Machine-learned estimates follow: all values approximate what the named method would give, and none is a calculation or measurement. Some random noise has been added.

The predicted capture energy (drop in energy on adding one neutral interstitial to the neutral cluster) for the defect in germanium made by adding an extra B atom between lattice sites to a vacancy decorated with one Al on adjacent substitutional sites, using estimated HSE06, is 5.1 eV.
Here the binding energy (drop in energy from two distant neutral defects to one neutral pair) for the nearest-neighbour configuration of the Ru interstitial and an interstitial F atom in Ge is given by estimated HSE06 as 0.99 eV.
When a pair of adjacent defects in zinc-blende InP comprising substitutional Cu on the In site and an interstitial Cu atom is treated with estimated HSE06, the neutral binding energy (referenced to the two isolated neutral defects, positive if pairing is favoured) is about 1.14 eV.
Evaluating the neutral-pair binding energy for Sr on the Si sublattice paired with interstitial S at nearest-neighbour distance in SiC (F-43m) with estimated HSE06 gives about 2.0 eV.
Our estimated HSE06 estimate of the neutral-state binding energy for a vacancy on the Al sublattice in the first coordination shell of a single Pd atom replacing Al in zinc-blende AlAs is about 0.4 eV.
Within estimated HSE06, the binding energy (cost of moving the two defects far apart, all species neutral) for a pair of adjacent defects in rhombohedral LaAlO3 comprising an extra B atom between lattice sites and the Co interstitial comes to 1.39 eV.
In estimated HSE06, the neutral-state binding energy associated with the Fe interstitial and Ag substituting for Ga on neighbouring sites in In0.5Ga0.5As, with In and Ga in alternate (001) planes (the real alloy is mostly random) is 1.64 eV.
